Compound	Space group	Functional	Refractive index n_c at 589 nm
CaCe2S4	Pnma	ML-r²SCAN+rVV10 shifted to the HSE06 gap	2.40